Task: estimate the ML-r2SCAN with HSE06 band edges result for a Si substitutional on Al in Al<sub>3</sub>N<sub>4</sub>Y [Cm] (Δμ at the growth limit of lowest defect ΔH<sub>f</sub>) (remark: further charges may be stable).
Answer: formation energy ΔE<sub>f</sub> with the Fermi level at the center of the bandgap -0.5 eV

Task: estimate the ML-r2SCAN with HSE06 band edges result for a W substitutional on Ta in strontium bismuth tantalate [Cmc2<sub>1</sub>] (Δμ at the growth limit of lowest defect ΔH<sub>f</sub>) (remark: further charges may be stable).
Answer: formation energy ΔE<sub>f</sub> with the Fermi level at the center of the bandgap -0.2 eV

Q: What does ML-r2SCAN+rVV10 with HSE06 band edges give for a Cl substitutional on Se in gallium selenide [P6<sub>3</sub>/mmc] (Δμ at the growth limit of lowest defect ΔH<sub>f</sub>) (remark: further charges may be stable)?
A: The formation energy ΔE<sub>f</sub> with the Fermi level at the center of the bandgap is 1.2 eV.

Q: What does an ML model of the study of a defect (r2SCAN, against HSE06's band edges) give for interstitial Na in Si7GeO16 [Immm] (remark: further charges may be stable)?
A: The E<sub>f</sub>(defect) at E<sub>F</sub> = (E<sub>V</sub> + E<sub>C</sub>)/2 for the most favorable chemical potentials is 5.1 eV.

Q: What does an ML model of the study of a defect (r2SCAN, against HSE06's band edges) give for an Ag substitutional on Al in Al<sub>3</sub>GaP<sub>4</sub> [P-43m] (remark: further charges may be stable)?
A: The E<sub>f</sub>(defect) at E<sub>F</sub> = (E<sub>V</sub> + E<sub>C</sub>)/2 for the most favorable chemical potentials is 1.9 eV.

Q: What does ML-r2SCAN+rVV10 with HSE06 band edges give for a Te vacancy in RaSc<sub>2</sub>Te<sub>4</sub> [Pnma] (Δμ at the growth limit of lowest defect ΔH<sub>f</sub>) (remark: further charges may be stable)?
A: The formation energy ΔE<sub>f</sub> with the Fermi level at the center of the bandgap is 1.0 eV.

Task: estimate the ML-r2SCAN with HSE06 band edges result for a P substitutional on S in CuLaS<sub>2</sub> [P2<sub>1</sub>/c] (Δμ at the growth limit of lowest defect ΔH<sub>f</sub>) (remark: further charges may be stable).
Answer: formation energy ΔE<sub>f</sub> with the Fermi level at the center of the bandgap 0.9 eV

Q: What does ML-r2SCAN+rVV10 with HSE06 band edges give for a Ga substitutional on Sb in copper antimony diselenide [Pnma] (Δμ at the growth limit of lowest defect ΔH<sub>f</sub>) (remark: further charges may be stable)?
A: The formation energy ΔE<sub>f</sub> with the Fermi level at the center of the bandgap is 0.9 eV.

Q: What does ML-r2SCAN with HSE06 band edges give for an O vacancy in In<sub>3</sub>O<sub>6</sub>Sc [R-3] (Δμ at the growth limit of lowest defect ΔH<sub>f</sub>) (remark: further charges may be stable)?
A: The formation energy ΔE<sub>f</sub> with the Fermi level at the center of the bandgap is -0.2 eV.

Q: What does ML-r2SCAN+rVV10 with HSE06 band edges give for a F interstitial in AlIn<sub>3</sub>Sb<sub>4</sub> [I-42m] (Δμ at the growth limit of lowest defect ΔH<sub>f</sub>) (remark: further charges may be stable)?
A: The formation energy ΔE<sub>f</sub> with the Fermi level at the center of the bandgap is 1.7 eV.

Q: What does ML-r2SCAN+rVV10 with HSE06 band edges give for a Sc substitutional on Y in AgSe<sub>3</sub>SnY [Cmcm] (Δμ at the growth limit of lowest defect ΔH<sub>f</sub>) (remark: further charges may be stable)?
A: The formation energy ΔE<sub>f</sub> with the Fermi level at the center of the bandgap is 0.1 eV.

Q: What does ML-r2SCAN+rVV10 with HSE06 band edges give for a Cl substitutional on S in PaRb<sub>3</sub>S<sub>8</sub> [I-42m] (Δμ at the growth limit of lowest defect ΔH<sub>f</sub>) (remark: further charges may be stable)?
A: The formation energy ΔE<sub>f</sub> with the Fermi level at the center of the bandgap is 0.8 eV.

Task: estimate the ML-r2SCAN with HSE06 band edges result for a Nb substitutional on W in La<sub>2</sub>O<sub>6</sub>W [P2<sub>1</sub>2<sub>1</sub>2<sub>1</sub>] (Δμ at the growth limit of lowest defect ΔH<sub>f</sub>) (remark: further charges may be stable).
Answer: formation energy ΔE<sub>f</sub> with the Fermi level at the center of the bandgap 0.5 eV

Q: What does ML-r2SCAN+rVV10 with HSE06 band edges give for Se vacancy in Zr7AlBiSe22 [C2/m] (in the growth that favours it most) (remark: further charges may be stable)?
A: The formation energy ΔE<sub>f</sub> with the Fermi level at the center of the bandgap is 0.6 eV.

Q: What does an ML model of the study of a defect (r2SCAN+rVV10, against HSE06's band edges) give for a N interstitial in Co<sub>2</sub>InNb<sub>2</sub>Sb [P-4m2] (remark: further charges may be stable)?
A: The E<sub>f</sub>(defect) at E<sub>F</sub> = (E<sub>V</sub> + E<sub>C</sub>)/2 for the most favorable chemical potentials is 4.3 eV.

Q: What does ML-r2SCAN+rVV10 with HSE06 band edges give for P on Bi's site in Ca6Bi2AsP [P21/c] (in the growth that favours it most) (remark: further charges may be stable)?
A: The formation energy ΔE<sub>f</sub> with the Fermi level at the center of the bandgap is 0.4 eV.